Approximate values from a learned model (not simulated directly):

When SrY4Te5 (I4/m) is calculated with ML-r²SCAN+rVV10, the plasma frequency is 4.44 eV.
We ran ML-r2SCAN meta-GGA on Ti2MoS3 (Immm) and found that its plasma frequency is 4.50 eV.